Approximate values from a learned model for real and hypothetical materials.

When the strontium zirconate/BaₓCa₁₋ₓHfO₃ (x = 0.5) heterojunction, pseudomorphic on KTa₀.₅Nb₀.₅O₃(001) is calculated with an ML model of a dielectric-dependent hybrid + SOC (remark: this method failed a lab check), the conduction band offset of the second layer with respect to the first layer is 0.13 eV.
When β-Al0.25In0.25Ga1.5O3/β-Al1.25Ga0.75O3 on β-Al0.25In0.5Ga1.25O3(010) is calculated with an ML model of a dielectric-dependent hybrid + SOC (remark: this method failed a lab check), the conduction band offset of the second layer with respect to the first layer is 1.13 eV.